ML estimates for possibly hypothetical materials (not simulated directly)

* indium molybdenum nitride (InMoN2) in P-3m1: ML-r2SCAN+rVV10 plasma frequency 4.88 eV
* intermetallic MgAu5Zn2 in Fmm2: ML-DFT (r2SCAN) plasma frequency 7.43 eV
* intermetallic TiVCu4Al2 in P4/mmm: ML-DFT (r2SCAN) plasma frequency 2.94 eV
* intermetallic BaCaHfZn in F-43m: ML-DFT (r2SCAN) plasma frequency 2.83 eV
* intermetallic Ta5W3 in Cmmm: ML-DFT (r2SCAN) plasma frequency 6.92 eV
* Mg6MnGa2 in P42/mnm: ML-DFT (r2SCAN) plasma frequency 4.19 eV
* scandium hafnium zirconium nitride (ScHfZr2N4) in P2/m: ML-DFT (r2SCAN) plasma frequency 6.90 eV
* Ca7V4SnSe2S14 in I4/mmm: ML-r2SCAN, from the Fermi surface mean plasma frequency 1.47 eV
* barium tin iridium nitride (Ba17SnIrN7) in P4/mmm: ML-r2SCAN+rVV10 plasma frequency 1.42 eV
* intermetallic SnCrAg in Amm2: ML-DFT (r2SCAN) plasma frequency 3.09 eV
* Sr2MnTe4Ge3 in P-4m2: ML-DFT (r2SCAN) plasma frequency 2.59 eV
* ZrPd6Au in P4/mmm: ML-DFT (r2SCAN) plasma frequency 4.33 eV
* Hf2Sc3Ta4Al12Ge12 in I-4m2: ML-DFT (r2SCAN) plasma frequency 2.58 eV
* LaY2HfN4 in P2/m: ML-DFT (r2SCAN) plasma frequency 4.55 eV
* Sc4BiPSe2 in P2/m: ML-DFT (r2SCAN) plasma frequency 3.47 eV
* Ni6As2Pd2Se in C2/m: ML-DFT (r2SCAN) plasma frequency 3.36 eV
* intermetallic Ta3WRu4 in Pmmm: ML-DFT (r2SCAN) plasma frequency 4.76 eV
* intermetallic MgRu8Ga23 in C2/m: ML-DFT (r2SCAN) plasma frequency 2.22 eV
* Mg2AgAu4In in R-3m: ML-DFT (r2SCAN) plasma frequency 7.64 eV
* titanium platinum phosphide (TiPt2P2) in P-3m1: ML-DFT (r2SCAN) plasma frequency 4.78 eV
* strontium iron silicide (SrFe3Si2) in P6_3/mmc: ML-DFT (r2SCAN) plasma frequency 4.45 eV
* Cs4Ba4Ni11Cu5SiAs15 in P1: ML-r2SCAN, from the Fermi surface mean plasma frequency 2.54 eV
* intermetallic Cu7Au5Sn in Imm2: ML-DFT (r2SCAN) plasma frequency 5.37 eV
* La3Pd4Sb4 in Immm: ML-DFT (r2SCAN) plasma frequency 2.38 eV
* MnAl2In14Cu4 in I4/mmm: ML-DFT (r2SCAN) plasma frequency 5.04 eV
* intermetallic Ba2PtZn3Sn4 in P-4m2: ML-DFT (r2SCAN) plasma frequency 4.45 eV
* intermetallic HfCuAg11 in P-1: ML-DFT (r2SCAN) plasma frequency 4.57 eV
* Dy3Ta2SbW18 in P4/mmm: ML-DFT (r2SCAN) plasma frequency 3.69 eV
* calcium aluminum phosphide (CaAl2P2) in I4/mmm: ML-DFT (r2SCAN) plasma frequency 3.06 eV
* barium bismuth oxide (Ba7Bi8O24) in Pm-3m: ML-DFT (r2SCAN) plasma frequency 3.18 eV
* intermetallic Ir2ZnBi2 in P4/mbm: ML-DFT (r2SCAN) plasma frequency 3.89 eV
* intermetallic Ca2InSn7Pd2 in C2/m: ML-DFT (r2SCAN) plasma frequency 4.08 eV